Approximate values from a learned model for possibly hypothetical materials

ML-r²SCAN run on Rh3B in I4/mcm finished: interband ε2 (2 eV) = 24
ML-r²SCAN run on Ba21Zn14Ge5Ir4Au7 in P4/mmm finished: interband ε2 (2 eV) = 13
ML-r²SCAN run on Sc3In10PdAu8 in Cmmm finished: interband ε2 (2 eV) = 22
ML-r²SCAN run on Zr6MnCuRh6 in P-62m finished: interband ε2 (2 eV) = 21
ML-r²SCAN run on Ni6IrAg in P422 finished: interband ε2 (2 eV) = 23
ML-r²SCAN run on SrGe11Si in C2/m finished: interband ε2 (2 eV) = 14
ML-r²SCAN run on Sr2LaThMg2Cu6 in R3m finished: interband ε2 (2 eV) = 11
ML-r²SCAN run on Sr4Al3Ga9Rh2 in C2/m finished: interband ε2 (2 eV) = 22
ML-r²SCAN run on CuAl4 in I4/mmm finished: interband ε2 (2 eV) = 33
ML-r²SCAN run on InCu2SnSb in P4/nmm finished: interband ε2 (2 eV) = 25
ML-r²SCAN run on La3AsN in Cmcm finished: interband ε2 (2 eV) = 8
ML-r²SCAN run on LaAgZn2 in F-43m finished: interband ε2 (2 eV) = 14
ML-r²SCAN run on Nb6Pd5Cu in Immm finished: interband ε2 (2 eV) = 22
ML-r²SCAN run on AuY6Ag12 in R-3m finished: interband ε2 (2 eV) = 11
ML-r²SCAN run on La7CoPt4 in Cm finished: interband ε2 (2 eV) = 16
ML-r²SCAN run on Y3Zr2In7 in Cmmm finished: interband ε2 (2 eV) = 21
ML-r²SCAN run on Mg5Ba3 in C2/m finished: interband ε2 (2 eV) = 11
ML-r²SCAN run on Y2NiPdCu2Ga2 in P-4m2 finished: interband ε2 (2 eV) = 12
ML-r²SCAN run on HfMoAl3 in Pm-3m finished: interband ε2 (2 eV) = 18
ML-r²SCAN run on Mg4NbSi in C2/c finished: interband ε2 (2 eV) = 22
ML-r²SCAN run on Ba2PtFeGa6 in R-3m finished: interband ε2 (2 eV) = 24
ML-r²SCAN run on YAg2Ga6 in P6/mmm finished: interband ε2 (2 eV) = 30
ML-r²SCAN run on Zr3Ni2In3 in P-62m finished: interband ε2 (2 eV) = 23
ML-r²SCAN run on Zr6TaS8 in Fm-3m finished: interband ε2 (2 eV) = 10